Compound & Symmetry & Theory & Remark & Result \\
\hline
Si$_{0.67}$Hf$_{0.33}$O$_{1.263}$N$_{0.491}$ glass & - & ML-r²SCAN & a learned potential made the glass & static dielectric constant 9.1 \\
Mn5Rh6Sb & C2/m & ML-r²SCAN & - & B$_0$ 178 GPa \\
AuTa$_3$O$_8$ (gold tantalum oxide) & C2/c, No. 15 & ML-HSE & - & heat of formation -2.50 eV per atom \\
I4/mcm TlInSe2(100) on Aea2 Si2CN4(100) & - & ML-r²SCAN+rVV10 & this method failed a lab check & ideal work of separation (W$_{sep}$) 0.51 J/m2 \\